Sr₂₄Zr₅VO₃₆ [P-1], (110) surface | ML-r2SCAN | E_vac − E_VBM: 2.24 eV
Al0.1875Ga0.8125As0.9375Sb0.0625/In0.5Ga0.5P on AlP(001) | ML-HSE06 + spin-orbit coupling (remark: this method failed a lab check) | conduction band offset of In₀.₅Ga₀.₅P with respect to Al₀.₁₈₇₅Ga₀.₈₁₂₅As₀.₉₃₇₅Sb₀.₀₆₂₅: -0.04 eV
ML bismuth oxyiodide/tantalum disulfide | ML-r²SCAN+rVV10 | rigid work of separation: 0.25 J/m2
bilayer VTe2S | ML-r²SCAN+rVV10 (remark: this method failed a lab check) | work of separation: 0.374 J/m2
tungsten-aluminum-boron glass (46 at.% W, 8 at.% Al and 46 at.% B) | ML-r2SCAN (remark: a learned potential made the glass; the modulus is about 15% above a fully relaxed glass's) | E-modulus: 285 GPa
rhombohedral indium monoselenide (0001)/cubic thulium oxide (110) heterojunction | ML-r²SCAN+rVV10 with HSE06 band edges (remark: 4f levels left out) | valence band offset of InSe with respect to Tm₂O₃: 0.58 eV
MgTlAs [R-3m], Tlᵢ diffusion, path: the easiest | ML-r²SCAN on a learned potential's paths | activation barrier for hopping: 0.22 eV
Th7TaAs4N7 [C2] | ML-r²SCAN, quasi-harmonic to first order | r²SCAN orientation-averaged coefficient of linear thermal expansion at 300 K: 7.1 ×10⁻⁶ K⁻¹
hexagonal vanadium aluminum carbide (10-10)/rhombohedral Sb₂Te₂Se(0001) interface | ML-r²SCAN+rVV10 (remark: this method failed a lab check) | work of separation: 0.67 J/m2
Sr₂ZnUO₆ [P2₁/c], temp. 300 K | ML-r2SCAN | isotopically pure lattice thermal conductivity: 2.49 W/m·K
TlMnAsS₃ [Cm] | ML-r²SCAN and r²SCAN+rVV10 | ε(0): 16.8
BaIr₆Zn₁₂ [C2/m] | ML-r2SCAN | Drude plasma frequency: 3.21 eV